Estimated by a model fitted to DFT

ML-estimated HSE06 gives a single O interstitial paired with one Be atom in an interstitial position at nearest-neighbour distance in beta-Si3N4 (P63/m) (remark: shallow levels aren't counted) a ε(0/-2) − E_V of 4.86 eV.

ML-HSE06 predicts that the Al_Zn-C_Zn pair in wurtzite ZnO (remark: shallow levels aren't counted) has a transition level above valence band (+3/+1) of 1.82 eV.

surrogate HSE06 predicts that Be replacing a Ga atom paired with Si substituting for O in beta-Ga2O3 (C2/m) (remark: shallow levels aren't counted) has a +1/-1 charge-state transition energy above the VBM of 3.18 eV.

surrogate HSE06 predicts that the K_Hf substitutional defect as a nearest neighbour of substitutional Y on the Hf site in polar orthorhombic HfO2 (remark: shallow levels aren't counted) has a -2/-4 thermodynamic level (from VBM) of 1.92 eV.

surrogate HSE06 gives F on O's site next to Mo on Ti's site in anatase (TiO2) (remark: shallow levels aren't counted) a ε(+3/+2) above the valence band maximum of 2.75 eV.

surrogate HSE06 predicts that the nearest-neighbour configuration of the Fe_Ga substitutional defect and Zn substituting for Ga in In0.5Ga0.5As, with In and Ga in alternate (001) planes (the real alloy is mostly random) (remark: shallow levels aren't counted) has a transition level for 0/-1 relative to the VBM of 0.13 eV.

ML-HSE06 predicts that Zn substituting for Ga and substitutional Ti on the Ga site side by side in zinc-blende GaP (F-43m) (remark: shallow levels aren't counted) has an energy of the 0/-1 transition above the valence band top of 1.35 eV.

ML-HSE06 predicts that a complex of Fe at an Al site and Zn in place of one Al atom in wurtzite AlN (remark: shallow levels aren't counted) has a thermodynamic charge transition level (+1/0) from the valence band of 0.23 eV.

ML-predicted HSE06 gives Mg occupying one In site with the P_Zn substitutional defect as its nearest neighbour in InGaZnO4 (P2/m) (an ordered alloy) (remark: shallow levels aren't counted) a +2/0 level, VBM-referenced of 2.6 eV.

ML-predicted HSE06 predicts that the 1NN complex of one Li atom in an interstitial position with a single F atom replacing O in rutile GeO2 (P42/mnm) (remark: shallow levels aren't counted) has a ε(+2/0) − E_V of 3.65 eV.

surrogate HSE06 gives Bi on the Si sublattice with an extra Mn atom between lattice sites as its nearest neighbour in Si-I (remark: shallow levels aren't counted) a thermodynamic +1/0 level above the valence band of 0.83 eV.

surrogate HSE06 gives substitutional carbon on the silicon sublattice paired with tantalum substituting for hafnium in hafnon (HfSiO4) (remark: shallow levels aren't counted) a E(0/-1) − E_VBM of 5.36 eV.